TiAg3Al2 (space group P-3m1, no. 164) was studied in ML-r2SCAN meta-GGA, where its resistivity–mean free path product (ρλ) equals 20.4 ×10⁻¹⁶ Ω m².
Sn3SbAs (space group P63/mmc, no. 194) was studied in ML-r²SCAN+rVV10, where its resistivity–mean free path product (ρλ) equals 17.8 ×10⁻¹⁶ Ω m².
Within ML-r²SCAN+rVV10, Ca2InBiSe (space group P21/m, no. 11) is found to have a resistivity–mean free path product (ρλ) of 155 ×10⁻¹⁶ Ω m².
BaGa3Si3SbPt16 (space group Pmmm) was studied in ML-r2SCAN meta-GGA, where its resistivity–mean free path product (ρλ) equals 30.9 ×10⁻¹⁶ Ω m².
Zr8Sc9Zn3Sn6Ir6 (space group I-4, no. 82) was studied in ML-r2SCAN meta-GGA, where its resistivity–mean free path product (ρλ) equals 39.8 ×10⁻¹⁶ Ω m².
CeZr5Ge6Rh2 (space group I4/mmm) was studied in ML-r2SCAN meta-GGA, where its resistivity–mean free path product (ρλ) equals 27.4 ×10⁻¹⁶ Ω m².
Ti2Sb2Pt7C8 (space group Amm2, no. 38) was studied in ML-r2SCAN meta-GGA, where its resistivity–mean free path product (ρλ) equals 26.4 ×10⁻¹⁶ Ω m².
Within ML-r2SCAN meta-GGA, Ti5BiSn2 (space group R3m) is found to have a resistivity–mean free path product (ρλ) of 32.9 ×10⁻¹⁶ Ω m².
Within ML-r2SCAN meta-GGA, P6Mo5Pt (space group Immm, no. 71) is found to have a resistivity–mean free path product (ρλ) of 19.0 ×10⁻¹⁶ Ω m².
Within ML-r2SCAN meta-GGA, ordered Ta0.25Nb0.75Zr2 (space group P3m1, no. 156) is found to have a resistivity–mean free path product (ρλ) of 19.6 ×10⁻¹⁶ Ω m².
Within ML-r2SCAN meta-GGA, Ba6Mg3Cr2B4Mo2 (space group P4/mmm, no. 123) is found to have a resistivity–mean free path product (ρλ) of 36.1 ×10⁻¹⁶ Ω m².
Within ML-r2SCAN meta-GGA, Pd2In2Sc (space group Pmmn, no. 59) is found to have a resistivity–mean free path product (ρλ) of 15.1 ×10⁻¹⁶ Ω m².
Within ML-r2SCAN meta-GGA, BaMgZnIn (space group R3m) is found to have a resistivity–mean free path product (ρλ) of 22.5 ×10⁻¹⁶ Ω m².
Ba8AgAu2As (space group P2/m, no. 10) was studied in ML-r2SCAN meta-GGA, where its resistivity–mean free path product (ρλ) equals 56.1 ×10⁻¹⁶ Ω m².
Y4Cu5Zn (space group P-4m2, no. 115) was studied in ML-r2SCAN meta-GGA, where its resistivity–mean free path product (ρλ) equals 14.8 ×10⁻¹⁶ Ω m².
Y3Rh2Li (space group P-3m1, no. 164) was studied in ML-r2SCAN meta-GGA, where its resistivity–mean free path product (ρλ) equals 16.9 ×10⁻¹⁶ Ω m².